Within ML-HSE, amorphous Si0.49Al0.21Sc0.18Ta0.12OxNy (N/(N+O) = 0.06) (remark: a learned potential made the glass) is found to have a predicted gap with tail states of 4.79 eV.

Within ML-HSE, amorphous Si40Mg28Y18Sc14 oxide (remark: a learned potential made the glass) is found to have a predicted gap with tail states of 5.58 eV.